# Values estimated by a neural network for materials that may not exist

ML-r²SCAN+U gives Ca2PbZrO6 [P21/c] (at 300 K) a median free path (heat carriers) of 28.5 nm.
ML-r²SCAN+rVV10 gives In₅As₃S₃ [#25] (at 300 K) a median free path (heat carriers) of 49 nm.
ML-r²SCAN predicts that RaCuTe₂O₇ [#40] (at 300 K) has a median free path (heat carriers) of 31.9 nm.
ML-r²SCAN gives Zr3Sn2C10O30 [Pca21] (at 300 K) a median free path (heat carriers) of 4.5 nm.
ML-r²SCAN predicts that GaInTeO₆ [#102] (at 300 K) has a median free path (heat carriers) of 66 nm.
ML-r²SCAN+rVV10 predicts that Ba4Bi2O [I4mm] (at 300 K) has a median free path (heat carriers) of 18.5 nm.
ML-r²SCAN+rVV10 gives SrKScSe₃ [#63] (at 300 K) a median free path (heat carriers) of 7.1 nm.
ML-r²SCAN predicts that BaSr₂As₂O₈ [#139] (at 300 K) has a median free path (heat carriers) of 8.5 nm.